Approximate values: calculated results with some random noise added.

Here the segregation energy from bulk Si for P substituting for Ge or Si at the Si0.5Ge0.5/Si(001) heterointerface (1.69·10¹⁴ at./cm²) (remark: the alloy is an ordered stand-in) is given by approximate r2SCAN as about -0.01 eV.
Method: approximate HSE06; property: segregation energy from bulk Si; structure: Zn substituting for Ge or Si at the Si0.5Ge0.5/Si(111) heterointerface (1.95·10¹⁴ at./cm²) (remark: the alloy is an ordered stand-in); value: -0.55 eV.
With exchange and correlation described by approximate HSE06, the energy to transfer the dopant from the GaN interior to the interface for In0.25Ga0.75N on GaN(0001) with Cu incorporated interstitially at the interface (2.85·10¹⁴ at./cm²) is about -0.46 eV.
With approximate r2SCAN, the segregation energy from bulk Si for Al replacing Ge or Si at the interface between Ge and the Si(110) substrate (0.8·10¹⁴ at./cm²) is about -0.47 eV.
The approximate r2SCAN functional places the energy to transfer the dopant from the Si0.75Ge0.25 interior to the interface for Zn substituting for Ge or Si at the Si0.75Ge0.25/Si(001) heterointerface (1.69·10¹⁴ at./cm²) (remark: the alloy is an ordered stand-in) at 0.05 eV.
As for Sn substituting for Ga or In at the In0.25Ga0.75As/GaAs(001) interface (1.56·10¹⁴ at./cm²), the energy to transfer the dopant from the GaAs interior to the interface with approximate r2SCAN comes out at -0.07 eV.
The approximate r2SCAN value of the energy to transfer the dopant from the Si0.75Ge0.25 interior to the interface for Se substituting for Ge or Si at the Si0.75Ge0.25/Si(110) heterointerface (1.19·10¹⁴ at./cm²) (remark: the alloy is an ordered stand-in) is 0.02 eV.
In the case of the Si0.5Ge0.5/Ge(001) heterojunction with an interfacial Ge or Si atom replaced by In (0.78·10¹⁴ at./cm²) (remark: the alloy is an ordered stand-in), the segregation energy from bulk Ge from approximate r2SCAN is 0.00 eV.
In approximate r2SCAN, the energy to transfer the dopant from the GaAs interior to the interface associated with substitutional N on the As site at the Al0.25Ga0.75As/GaAs(001) interface (0.78·10¹⁴ at./cm²) is -0.36 eV.
Checked the approximate r2SCAN energy to transfer the dopant from the InP interior to the interface for N substituting for As or P at the In0.5Ga0.5As/InP(001) interface (0.72·10¹⁴ at./cm²) and got -0.1 eV.
The energy to transfer the dopant from the GaAs interior to the interface obtained with approximate HSE06 for Cu as an interstitial at the interface of In0.5Ga0.5P on GaAs(001) (1.56×10¹⁴ per cm²) is -0.1 eV.
Evaluating the energy to transfer the dopant from the Si0.5Ge0.5 interior to the interface for Sb substituting for Ge or Si at the Si0.5Ge0.5/Si(110) heterointerface (1.19·10¹⁴ at./cm²) (remark: the alloy is an ordered stand-in) with approximate HSE06 gives -0.09 eV.
Approximate HSE06 predicts the energy to transfer the dopant from the In0.25Ga0.75As interior to the interface for In0.25Ga0.75As on GaAs(001) with F incorporated interstitially at the interface (1.56·10¹⁴ at./cm²) to be 0.0 eV.
The short answer is that the approximate r2SCAN energy to transfer the dopant from the In0.5Al0.5P interior to the interface for In0.5Al0.5P on In0.5Ga0.5P(001) with F incorporated interstitially at the interface (1.55·10¹⁴ at./cm²) is -0.07 eV.
